These calculated values have been blurred a little, so none is exact

At the approximate HSE06 level, the Be_Ga-Li_Ga pair in β-Ga2O3 (C2/m) shows a distance of the -1/-2 level below the conduction band of 2.02 eV. According to approximate HSE06, F substituting for O paired with an O vacancy in low quartz (SiO2) has a 0/-1 thermodynamic level below the CBM of 2.17 eV.